Calculated results with some random noise added

According to approximate HSE06 hybrid DFT, a carbon–strontium defect pair ($\mathrm{C_{O}}$–$\mathrm{Sr_{Hf}}$) in monoclinic hafnium dioxide [No. 14] has a binding energy (positive if they attract) (C_O(+1) + Sr_Hf(-2) → C_O–Sr_Hf(-1)) of 1.15 eV.

At the approximate HSE06 hybrid DFT level, an arsenic–manganese defect pair ($\mathrm{As_{N}}$–$\mathrm{Mn_{Ga}}$) in wurtzite gallium(III) nitride [No. 186] shows a binding energy (positive if they attract) (As_N(0) + Mn_Ga(0) → As_N–Mn_Ga(0)) of 1 eV.

According to approximate HSE06 hybrid DFT, a carbon–titanium defect pair ($\mathrm{C_{O}}$–$\mathrm{Ti_{Zr}}$) in m-zirconium oxide has a binding energy (positive if they attract) (between neutral defects) of 0.92 eV.

According to approximate HSE06 hybrid DFT, a carbon–chlorine defect pair ($\mathrm{C_{Si}}$–$\mathrm{Cl_{C}}$) in 4H-carborundum [No. 186] (remark: C_Si–Cl_C can rearrange into a lower defect) has a binding energy (positive if they attract) (C_Si(0) + Cl_C(+1) → C_Si–Cl_C(+1)) of 2.57 eV.

According to approximate HSE06 hybrid DFT, a boron–tin defect pair ($\mathrm{B_{Si}}$–$\mathrm{Sn_{Si}}$) in α-quartz silicon dioxide [No. 154] has a binding energy (positive if they attract) (B_Si(-1) + Sn_Si(0) → B_Si–Sn_Si(-1)) of 0.57 eV.

At the approximate HSE06 hybrid DFT level, a tin–hydrogen defect pair ($\mathrm{Sn_{Ga}}$–$\mathrm{H_{i}}$) in zinc blende gallium(III) arsenide shows a binding energy (positive if they attract) (between neutral defects) of 0.96 eV.

According to approximate HSE06 hybrid DFT, a carbon–nitrogen defect pair ($\mathrm{C_{Si}}$–$\mathrm{N_{i}}$) in c-elemental silicon has a binding energy (positive if they attract) (Fermi level at the conduction band's bottom) of 0.64 eV.

At the approximate HSE06 hybrid DFT level, a carbon–magnesium defect pair ($\mathrm{C_{B}}$–$\mathrm{Mg_{B}}$) in boron nitride [No. 216] shows a binding energy (positive if they attract) (C_B(+1) + Mg_B(0) → C_B–Mg_B(+1)) of 0.86 eV.

At the approximate HSE06 hybrid DFT level, a fluorine–titanium defect pair ($\mathrm{F_{O}}$–$\mathrm{Ti_{Hf}}$) in hafnon (hafnium orthosilicate) (remark: the host may rearrange around F_O(-1)) shows a binding energy (positive if they attract) (F_O(-1) + Ti_Hf(-2) → F_O–Ti_Hf(-3)) of -0.94 eV.

At the approximate HSE06 hybrid DFT level, a vacancy of Hf next to interstitial H in HfZrO4 [Pc] (an ordered alloy) (remark: v_Hf can rearrange into a lower defect) shows a binding energy (positive if they attract) (v_Hf(-4) + H_i(+1) → v_Hf–H_i(-3)) of 2.12 eV.

At the approximate HSE06 hybrid DFT level, a nitrogen–silicon defect pair ($\mathrm{N_{O}}$–$\mathrm{Si_{Ga}}$) in β-gallia shows a binding energy (positive if they attract) (N_O(0) + Si_Ga(+1) → N_O–Si_Ga(+1)) of -0.04 eV.

According to approximate HSE06 hybrid DFT, a fluorine–fluorine defect pair ($\mathrm{F_{O}}$–$\mathrm{F_{O}}$) in anatase titania has a binding energy (positive if they attract) (F_O(+1) + F_O(+1) → F_O–F_O(+2)) of 0.26 eV.

According to approximate HSE06 hybrid DFT, a zinc divacancy ($\mathrm{V_{Zn}}$–$\mathrm{V_{Zn}}$) in zinc blende ZnSe [No. 216] (remark: v_Zn–v_Zn can rearrange into a lower defect) has a binding energy (positive if they attract) (v_Zn(-2) + v_Zn(-2) → v_Zn–v_Zn(-4)) of -1.08 eV.

According to approximate HSE06 hybrid DFT, a boron–boron defect pair ($\mathrm{B_{Al}}$–$\mathrm{B_{Al}}$) in wurtzite aluminium nitride has a binding energy (positive if they attract) (between neutral defects) of -0.35 eV.

At the approximate HSE06 hybrid DFT level, a fluorine–oxygen defect pair ($\mathrm{F_{O}}$–$\mathrm{O_{i}}$) in bixbyite yttrium(III) oxide (remark: the host may rearrange around F_O–O_i(+1)) shows a binding energy (positive if they attract) (F_O(+1) + O_i(0) → F_O–O_i(+1)) of -0.1 eV.